Estimates, from a fitted model

compound | ML-estimated Debye characteristic temperature [K]
LaFeSb3 = 240
Er2SnSi2 = 290
BaZnS2 = 280
Ni4Sn5Se = 270
Mn3HfSbNbP = 350
Cd1.96Fe0.04Ge0.8Sn0.2 = 200
RuSi0.19Ge0.81 = 390
InGaNi2 = 310
LiMgF3 = 630
Mn2Fe17Ge15Al6 = 440
ScTe2Ag = 180
LaNiS2 = 330
SiTe5Pd = 160
Mg3Sb0.995Ga0.597Bi0.398O0.01 = 270
YGe3 = 330
Sr3Ni3Bi4 = 190
Sr0.92Ni4Sb3.6Sn8.4 = 260
NdH6Cu6Se6Cl9 = 200
ZnGeSb2 = 260
I4/mmm GdAl2Au5 = 180
DyV6Pb6 = 280
Sn4SiO6 = 280
V3P2 = 540
MnInAs = 220